* amorphous Ti55Hf35Al10 oxide: ML-r²SCAN with HSE06's shift (remark: a learned potential made the glass; this method failed a lab check) predicted Tauc gap energy ET 4.16 eV